Estimated by a model fitted to DFT

With estimated r²SCAN+rVV10, we obtain for Pt(111) [Fm-3m] grown on LaCuOS(001) [P4/nmm] (remark: this method failed a lab check: work of separation) an ideal work of separation (W_sep) of 1.95 J m-2. With estimated r²SCAN+rVV10, we obtain for LaMg(110) [Pm-3m] grown on AuZn(110) [Pm-3m] an ideal work of separation (W_sep) of 2.51 J m-2. Calculations on Bi(0001) [R-3m] grown on GaS(0001) [P6₃/mmc] with estimated r²SCAN+rVV10 (remark: this method failed a lab check: work of separation) yield an ideal work of separation (W_sep) of 0.24 J m-2. Calculations on Co(111) [Fm-3m] grown on ZrRh₃(100) [Pm-3m] with estimated r²SCAN+rVV10 yield an ideal work of separation (W_sep) of 4.3 J m-2. Calculations on Ta₄N₅(001) [I4/m] grown on Pt(100) [Fm-3m] with estimated r²SCAN+rVV10 yield an ideal work of separation (W_sep) of 3.54 J m-2. Calculations on TmIn₃(110) [Pm-3m] grown on ZrS₃(001) [P2₁/m] with estimated r²SCAN+rVV10 (remark: this method failed a lab check: work of separation) yield an ideal work of separation (W_sep) of 1.43 J m-2. With estimated r²SCAN+rVV10, we obtain for P63/mmc Co(10-10) on Cmcm InI(111) (remark: this method failed a lab check: work of separation) an ideal work of separation (W_sep) of 1.27 J m-2. With estimated r²SCAN+rVV10, we obtain for Nb₂AlC(0001) [P6₃/mmc] grown on Cs₂SnCl₆(111) [Fm-3m] (remark: this method failed a lab check: work of separation) an ideal work of separation (W_sep) of 1.94 J m-2. Calculations on I41/amd Sn(100) on Fm-3m Rb2Se(111) with estimated r²SCAN+rVV10 (remark: this method failed a lab check: work of separation) yield an ideal work of separation (W_sep) of 0.25 J m-2. With estimated r²SCAN+rVV10, we obtain for Cmc21 Zn2PN3(100) on Ima2 Ca2Al2O5(010) an ideal work of separation (W_sep) of 1.38 J m-2. With estimated r²SCAN+rVV10, we obtain for HoRh(110) [Pm-3m] grown on Ni₃C(11-23) [R-3c] an ideal work of separation (W_sep) of 3.7 J m-2. With estimated r²SCAN+rVV10, we obtain for P63/mmc C(0001) on P6/mmm ThNi2(0001) an ideal work of separation (W_sep) of 0.68 J m-2. Calculations on ScAs(100) [Fm-3m] grown on Y₄C₅(010) [Pbam] with estimated r²SCAN+rVV10 yield an ideal work of separation (W_sep) of 1.51 J m-2. Calculations on P63/mmc Mo2GaC(10-12) on Pmn21 Cu2ZnSiS4(010) with estimated r²SCAN+rVV10 (remark: this method failed a lab check: work of separation) yield an ideal work of separation (W_sep) of 1.32 J m-2. With estimated r²SCAN+rVV10, we obtain for Rh(111) on YF3(111) (β-YF3 structure) (remark: this method failed a lab check: a work of adhesion's change between two substrates) a separation work of 0.68 J m-2. Calculations on R-3m Pt3Te4(0001) on I4/mcm Hf2Si(101) with estimated r²SCAN+rVV10 yield an ideal work of separation (W_sep) of 1.66 J m-2. Calculations on Ru(10-10) [P6₃/mmc] grown on AlB₂(0001) [P6/mmm] with estimated r²SCAN+rVV10 yield an ideal work of separation (W_sep) of 4.96 J m-2. With estimated r²SCAN+rVV10, we obtain for Rb₂PtC₂(10-10) [P-3m1] grown on CsPbBr₃(010) [Pnma] an ideal work of separation (W_sep) of 0.52 J m-2. Calculations on SmRh(110) [Pm-3m] grown on ZrPtGe(100) [Pnma] with estimated r²SCAN+rVV10 yield an ideal work of separation (W_sep) of 3.16 J m-2. Calculations on TaO₂(100) [P4₂/mnm] grown on TlBiTe₂(0001) [R-3m] with estimated r²SCAN+rVV10 (remark: this method failed a lab check: work of separation) yield an ideal work of separation (W_sep) of 0.28 J m-2. Calculations on Ni(111) on a pseudobrookite-structured Ta₃N₅(110) substrate with estimated r²SCAN+rVV10 (remark: this method failed its lab check) yield a separation work of 2.25 J m-2. With estimated r²SCAN+rVV10, we obtain for CaWO₄(001) [I4₁/a] grown on K₂Se₃(010) [Cmc2₁] an ideal work of separation (W_sep) of 0.51 J m-2. Calculations on TiSi(001) [Pnma] grown on Cr₃Si(110) [Pm-3n] with estimated r²SCAN+rVV10 yield an ideal work of separation (W_sep) of 4.55 J m-2. With estimated r²SCAN+rVV10, we obtain for Fm-3m Yb(111) on P3121 GaAsO4(0001) (remark: this method failed a lab check: work of separation) an ideal work of separation (W_sep) of 3.51 J m-2.